Estimates, from a fitted model

For each compound: ML-estimated band gap [electron volts]; ML-estimated coefficient of thermal expansion [10⁻⁶/K]; ML-estimated Young's modulus [GPa]; ML-estimated hardness [gigapascals]
RbCdBr2.96I0.04 | 3.89 29.7 23.6 0.45
Ga0.94Al0.06CuSe2 (space group I-42d, #122) | 1.73 9.3 78 3.5
Ga0.878In0.122As0.1P0.9 | 2.15 5.4 122 7.6
Ba2MgSb2 | 0.97 15.2 44.8 2.0
CuP14.25Zn0.75 | 1.38 8.9 74 5.8
GaLa4S9Y | 2.56 12.7 80 3.5
Ag2GeS4Zn | 2.54 6.6 56 2.5
Mg0.4Ca0.6O | 6.93 11.9 216 7.6
Ag2Na2Se4Zr | 1.68 19.9 41.8 1.5
AlLiO7P2 | 8.44 8.1 160 9
AgAlGeS4 | 3.08 8.1 53 3.5
Cu2PRbSe4 | 2.18 18.0 43.9 2.3
Sb2Te2.1S0.9 | 0.41 16.5 48.4 0.80
Ga1.98Bi0.02SiPbSe6 | 2.15 10.5 45.0 2.5
Cd0.7Mg0.3Cl2 | 5.97 23.6 29.9 0.65
Ba2N2Ni | 1.05 17.7 63 3.7
Br6H4NSb | 2.57 35.3 14.0 0.56
Ag3I5Tl2 | 2.57 26.9 19.5 0.50
Cs1.8Rb0.2NaFeCl6 (space group Fm-3m, #225) | 2.27 29.0 25.9 1.2
CuKNaSe3 | 1.25 28.2 28.3 1.0
CuC2N0.97O0.03Cl3 | 2.67 24.4 14.3 1.5
Pd2S9Se7SiSn12 | 1.08 14.7 40.3 1.5
AuBr3Li | 1.50 33.4 17.4 0.79
KSbSe4Sr (space group Pnma, #62) | 1.79 24.1 26.7 1.1
Bi2CaO6 | 2.48 9.4 108 3.7
AsDyFNaO4 | 5.40 12.3 106 4.5
Ag2Ga0.7Bi0.3AlTe4 | 1.24 9.1 42.3 1.6
CuAl0.99In0.01S2 | 3.43 7.6 93 4.1
Eu3Mg3NaO20Si6 | 3.24 7.0 162 11
LaY0.04Bi0.96SSeO | 0.49 14.3 77 2.0
Al0.94In0.06Sb | 1.64 4.4 73 3.8
Ca3Cr0.05Cu1.95Br2O4 (space group I4/mmm, #139) | 1.52 17.9 92 3.6